Neural-network predictions for possibly hypothetical materials (not first-principles results)

With ML-DFT (PBEsol), we obtain for LaRe₂SiC in Pnma, orthorhombic an estimated band gap Eg of 0.00 eV. With ML-HSE06 hybrid DFT, we obtain for MoIn₇Sb₈ in F4̄3m, cubic an estimated band gap Eg of 0.00 eV. With ML-r²SCAN+rVV10, we obtain for (ZnO)₀.₅₂₈(MgO)₀.₃₂₁(SnO₂)₀.₁₁₄(Al₂O₃)₀.₀₃₆ glass (remark: a learned potential made the glass) a density of 4.83 g/cc. With ML-r2SCAN meta-GGA, we obtain for Ca4RuCu in C2/c a bare plasma frequency ωpl of 2.62 eV. Calculations on a (001) slab of CaZrIr₂ in P4/mmm, tetragonal with ML-r2SCAN meta-GGA yield a WF of 1.83 eV. With ML-r²SCAN with HSE06 band edges, we obtain for gadolinium on the zirconium site (GdZr) in Ca₂ZrO₄ in Pbam, orthorhombic (in the growth that favours it most) (remark: further charges may be stable) an energy of defect formation with the Fermi level at the gap centre of -0.49 eV. With ML-r2SCAN meta-GGA, we obtain for Ti₃Y₈In in R3m, rhombohedral a bare plasma frequency ωpl of 1.35 eV. With ML-r²SCAN+U, with HSE06's ε∞, we obtain for B₃SmCr₄O₁₂ in Pm, monoclinic a static dielectric constant ε0 of 10.8. Calculations on In0.6875Ga0.3125As0.5625P0.4375/Al0.6875Ga0.3125Sb on In0.3125Al0.6875As0.75P0.25(001) with ML-HSE06 with spin–orbit coupling (remark: this method failed a lab check) yield an Ev(In₀.₆₈₇₅Ga₀.₃₁₂₅As₀.₅₆₂₅P₀.₄₃₇₅) - Ev(Al₀.₆₈₇₅Ga₀.₃₁₂₅Sb) of -0.83 eV. With an ML model of a dielectric-dependent hybrid with spin–orbit coupling, we obtain for β-Al₀.₅Ga₁.₅O₃/β-Al₁.₂₅In₀.₅Ga₀.₂₅O₃, strained to β-Al₁.₂₅Ga₀.₇₅O₃ (010) (remark: this method failed a lab check) an Ev(β-Al₀.₅Ga₁.₅O₃) - Ev(β-Al₁.₂₅In₀.₅Ga₀.₂₅O₃) of 0.15 eV. Calculations on Rb₅LaVFe₃O₉ in P2₁/m, monoclinic with ML-r²SCAN+U yield an electron effective mass of 1.63 m_e. Calculations on the interface between crystalline AgCd and a-Al₂O₃ with ML-r2SCAN meta-GGA (remark: a learned potential made the glass) yield a rigid work of separation of 0.53 J/m^2.